Machine-learning estimates, not calculations

F-43m CuBr(110) on P4/nmm PrOCl(001) / surrogate r2SCAN+rVV10 / work of separation: 0.21 J/m²
cubic TiRu(110) on top of tetragonal VNi<sub>3</sub>(101) / surrogate r2SCAN+rVV10 / work of separation: 4.93 J/m²
bcc Mo(111) on top of fcc Th(111) / surrogate r2SCAN+rVV10 / work of separation: 3.49 J/m²
Li(110)/IrO<sub>2</sub>(110) interface / surrogate r2SCAN+rVV10 (remark: this method has passed no lab check, and failed one on pairs that react) / work of separation: 3.49 J/m²
R-3m PdCoO2(0001) on P-6m2 GaSe(0001) / surrogate r2SCAN+rVV10 (remark: this method failed a lab check: work of separation) / work of separation: 1.82 J/m²
fcc Ac(111) on top of orthorhombic Cs<sub>2</sub>P<sub>3</sub>(001) / surrogate r2SCAN+rVV10 (remark: this method failed a lab check: work of separation) / work of separation: 0.19 J/m²
hexagonal VP(10-10) on top of tetragonal CrO<sub>2</sub>(100) / surrogate r2SCAN+rVV10 / work of separation: 1.65 J/m²
kesterite Cu<sub>2</sub>ZnSnS<sub>4</sub>(100) on top of tetragonal CuBSe<sub>2</sub>(101) / surrogate r2SCAN+rVV10 / work of separation: 1.17 J/m²
hexagonal MoC(11-20) on top of bcc Mo(110) / surrogate r2SCAN+rVV10 / work of separation: 5.24 J/m²
I41/amd Sn(101) on Pnnm CaBr2(100) / surrogate r2SCAN+rVV10 (remark: this method failed a lab check: work of separation) / work of separation: 0.25 J/m²
I41/a BaWO4(101) on F-43m BN(110) / surrogate r2SCAN+rVV10 / work of separation: 0.36 J/m²
Ce(111)/Ti-terminated Ti<sub>2</sub>AlN(0001) interface / surrogate r2SCAN+rVV10 (remark: this method has passed no lab check, and failed one on pairs that react) / work of separation: 3.06 J/m²
tetragonal CuAu(001) on top of hexagonal Be(0001) / surrogate r2SCAN+rVV10 / work of separation: 3.51 J/m²
cubic TaN(100) on top of cubic TiIr<sub>3</sub>(110) / surrogate r2SCAN+rVV10 / work of separation: 4.2 J/m²
Pmmn Cu3Ge(001) on Pmmn Cu3Al(021) / surrogate r2SCAN+rVV10 / work of separation: 3.12 J/m²
cubic InAs(110) on top of spinel MgSc<sub>2</sub>S<sub>4</sub>(110) / surrogate r2SCAN+rVV10 / work of separation: 0.63 J/m²